Surrogate-model predictions

When Ga occupying one Si site in the first coordination shell of one Fe atom in an interstitial position in alpha-quartz SiO2 is calculated with ML-predicted HSE06, the energy released by the reaction Ga_Si(-1) + Fe_i(0) → Ga_Si–Fe_i(-1) is 0.29 eV.